# Estimates from a network trained on simulations for materials that may not exist (not simulated directly)

Formula, Symmetry, Theory, Plasma frequency [eV]
La3Ti6Cu10Ge17, "P1, No. 1", ML-r²SCAN, 2.0
Ca2Ag2Au3, "C2/m, No. 12", ML-r²SCAN, 5.0
In4Ni8Bi4BAs3, "P1, No. 1", ML-r²SCAN, 3.0
Li2Pr4HfSi2Ni13, "Immm, No. 71", ML-r²SCAN, 2.3
ZrPt2Zn8, "Immm, No. 71", ML-r²SCAN, 4.2
YbIn5SiNiGe2, "Cm, No. 8", ML-r²SCAN, 3.2
Sc6Zr2Ge, Immm, ML-r²SCAN, 1.5
Sr2Ga3, "Fdd2, No. 43", ML-r²SCAN, 2.6
BaCoSi, "P2_1/c, No. 14", ML-r²SCAN, 1.7
MnAl4Fe8Ge2, "Imm2, No. 44", ML-r²SCAN, 2.8
La19Y2Zn6Cu12, "C2/m, No. 12", ML-r²SCAN, 2.1
Tm7Co4Sn21, P21/c, ML-r²SCAN, 2.3
Ti5Al11, "P4mm, No. 99", ML-r²SCAN, 3.0
Li6Al2Mo2W, "C2/m, No. 12", ML-r²SCAN, 3.2
Ir2TiC, Pmmm, ML-r²SCAN, 5.5
Nd6Nb7GaCuC8, "Cm, No. 8", ML-r²SCAN, 2.0